Approximate values: calculated results with some random noise added.

We report the approximate r2SCAN meta-GGA single-vacancy formation energy for In migration by the vacancy mechanism in Rh (Fm-3m, fcc, on Rh's site, paired with a vacancy of Rh) as about 2.0 eV.
What does approximate HSE06 + SOC give for the segregation energy relative to the bulk of Se for Ge in plane 5 (site 8, with 1 Ge and 3 Si as neighbours) at a contact of amorphous Ti0.50(Si,Ge)0.50 on Si0.5Ge0.5, wide sample 3? -0.63 eV.
Approximate r2SCAN meta-GGA | Ca(Al)-Zr(Al) in wurtzite AlN | relative energy of the most stable configuration found at 4.37 Å separation (q = 0, closest pair set to zero) | 0.3 eV
With the approximate r²SCAN+rVV10 functional, the ideal work of separation (W_sep) for P63/mmc Zr(0001) on P63/m Ca5P3O12F(0001) (remark: this method failed a lab check: work of separation) works out to 1.33 J/m².
In the case of a ZrNI/In2Se3-up heterobilayer (remark: unreliable, as it has next to no gap; this method failed a lab check: barrier for holes), the band offset VBM(In2Se3-up) − VBM(ZrNI) from approximate r²SCAN+rVV10 with HSE06 band edges is -1.35 eV.
Entry for C(B)-O(N) in h-BN (P63/mmc): approximate HSE06 hybrid DFT binding energy of the complex for neutral pair from neutral constituents (> 0 is attractive) = about 1.5 eV.
Approximate HSE06 + SOC | a Ga0.0625Al0.9375N/Ga0.8125Al0.1875N heterostructure on GaN(0001) | band offset CBM(Al0.1875Ga0.8125N) − CBM(Al0.9375Ga0.0625N) | -1.0 eV
The unrelaxed work of separation W_sep for 1L-MoSe2 contacted by W (100) (remark: the sheet didn't stay whole), according to approximate r²SCAN+rVV10, is about 2.06 J/m².
The band offset CBM(InGaO3) − CBM(Mg3P2) obtained with approximate r²SCAN+rVV10 with HSE06 band edges for Mg3P2 (100) with an InGaO3 (11-20) overlayer is -1.75 eV.
If you need the band offset VBM(ZnS) − VBM(SnO2) for F-43m ZnS(110) on P42/mnm SnO2(100), approximate r²SCAN+rVV10 with HSE06 band edges gives about 2.68 eV.
Our approximate HSE06 hybrid DFT estimate of the binding energy of the complex for Va(Ga) (q = 0) + Va(N) (q = +1) → (Va(Ga)-Va(N)) (q = +1) (> 0 is attractive) for a vacancy of Ga next to a vacancy of N in wurtzite GaN (P63mc) is 2.07 eV.
The entry for GaAs on Ge(001) with P incorporated on Ge sites at the interface (1.55×10¹⁴ atoms/cm²) records the approximate HSE06 hybrid DFT dopant segregation energy (interface minus Ge bulk) as about -0.2 eV.
